Approximate values: calculated results with some random noise added.

As for Na as an interstitial at the interface of Si0.75Ge0.25 on Si(001) (1.69×10¹⁴ per cm²) (remark: the alloy is an ordered stand-in), the E(interstitial in Si interior) − E(main interface site) with approximate r2SCAN comes out at 0.17 eV.
The approximate HSE06 relative energy when substituting for Al in the first AlAs atomic layer (main interface site = 0) for interfacial Cd occupying Al or Ga lattice sites in the AlAs/GaAs(001) heterostructure (1.56×10¹⁴ per cm²) is -0.02 eV.
In approximate r2SCAN, the energy change on moving the solute from the main interface site to a substitutional site in the 6th Si atomic layer associated with sulfur occupying Ge or Si lattice sites at the interface of germanium on (111)-oriented silicon (1.95×10¹⁴ per cm²) is about 0.0 eV.
For a system consisting of the AlAs/GaAs(001) heterojunction with an interfacial F interstitial (1.56×10¹⁴ per cm²), the approximate HSE06 E_rel of an interstitial in the AlAs interior vs. the main interface site is about 0.1 eV.
